Surrogate-model predictions

formula  space group  case  theory  result
C  Fd-3m  Ba-vacancy complex (Ba<sub>C</sub>–Vac<sub>C</sub>)  ML-predicted DFT-HSE06  binding energy (positive if they attract) (between neutral defects) 10.59 eV
hexagonal La2O3  P-3m1  Ta on La's site next to interstitial C  ML-predicted DFT-HSE06  binding energy (positive if they attract) (Ta_La(+2) + C_i(0) → Ta_La–C_i(+2)) 1.13 eV